{"compound": "Re(10-10) contact to monolayer PbI2", "method": "ML-r2SCAN+rVV10 with HSE06 band edges", "remark": "this method failed a lab check", "electron injection barrier [eV]": -0.14}
{"compound": "SnMgNa2S4", "space_group": "I-42m, #121", "method": "ML-r2SCAN+rVV10", "electron band mass [m₀]": 0.43}
{"compound": "TcAl", "space_group": "P4/nmm", "method": "ML-DFT-PBEsol", "ρ(300 K) [micro-ohm cm]": 23.1}
{"compound": "ZnInO5P", "space_group": "Pnma, #62", "system": "neutral O vacancy, O-rich regime", "method": "ML-DFT-r2SCAN", "E_form [eV]": 4.21}